Q: What does ML-HSE06 with spin–orbit coupling give for an InAs/InGaP (In content 50%) heterostructure on GaAs(001) (remark: this method failed a lab check)?
A: The valence band lineup (InAs measured from In0.5Ga0.5P) is 0.81 eV.

Task: estimate the ML-r2SCAN result for a (101) slab of HfPtAg in No. 129.
Answer: vacuum work function 4.14 eV

Q: What does ML-r2SCAN give for HfZr10C8 in No. 160?
A: The average linear thermal expansion coefficient at 300 K is 5.3 ppm/°C.

Q: What does ML-r2SCAN+rVV10 give for Ag (111) deposited on molybdenum disilicide-type MoSi2 (001) (remark: this method failed a lab check)?
A: The ideal work of separation (W_sep) is 2.24 J/m².